LiIn3PN5 [C2221], (011) surface / ML-r²SCAN+rVV10 / E_vac − E_VBM 4.90 eV
Be3Sb2P4 [P1], (010) surface / ML-r2SCAN / E_vac − E_VBM 5.00 eV
RaSiF6 [R-3m, rhombohedral], (10-11) surface / ML-r2SCAN / E_vac − E_VBM 8.70 eV
AlCo2LaO5 [P21/c, monoclinic], (011) surface / ML-r2SCAN / E_vac − E_VBM 4.19 eV
Pm2CdTe4 [P2/m, monoclinic], (001) surface / ML-r²SCAN+rVV10 (remark: 4f levels left out) / E_vac − E_VBM 5.40 eV
SrCs3H5 [Immm, orthorhombic], (110) surface / ML-r²SCAN+rVV10 / E_vac − E_VBM 3.48 eV
IrAuS2 [P63/mmc, hexagonal], (20-21) surface / ML-r²SCAN+rVV10 / E_vac − E_VBM 5.56 eV
C17H13NO2 [P21, monoclinic], (100) surface / ML-r²SCAN+rVV10 / E_vac − E_VBM 5.08 eV
CS2 [Cmce, orthorhombic], (001) surface / ML-r²SCAN+rVV10 / E_vac − E_VBM 6.54 eV
TiZrCa2Si2O10 [P-1, triclinic], (121) surface / ML-r2SCAN / E_vac − E_VBM 6.72 eV
BaTb2O4 [Cmcm], (130) surface / ML-r2SCAN (remark: 4f levels left out) / E_vac − E_VBM 4.08 eV
LaMg3Sb3 [R-3, rhombohedral], (0001) surface / ML-r²SCAN+rVV10 / E_vac − E_VBM 4.38 eV
C3H7N3O4S [P21/c, monoclinic], (10-2) surface / ML-r2SCAN / E_vac − E_VBM 6.51 eV
ZrAl3ZnN5 [P63mc, hexagonal], (10-10) surface / ML-r²SCAN+rVV10 / E_vac − E_VBM 4.92 eV
ZnMgFe2Te4 [I-42m, tetragonal], (102) surface / ML-r²SCAN+rVV10 / E_vac − E_VBM 5.01 eV
Y3NiHfN5 [P-1], (100) surface / ML-r2SCAN / E_vac − E_VBM 3.48 eV